formula  space group  system  method  result
Ce4 Ge6 Ru7  Im-3m  neutral ruthenium vacancy, Ru-rich chemical potentials  ML-DFT (r2SCAN)  defect formation energy without geometry optimisation 1.34 eV
Ba3 In4 Sc4 Sr9  P1  -  ML-DFT (r2SCAN)  R at λ = 450 nm 48.0 %
Ag1 Cl1 F6  P-1  at T = 300 K  ML-r2SCAN+rVV10  lattice heat conductivity 1.64 W/m-K
BaNiRhSb2  I-4m2  -  ML-DFT (r2SCAN)  product of resistivity and electron mean free path along the least favourable axis 20.3 ×10⁻¹⁶ Ω m²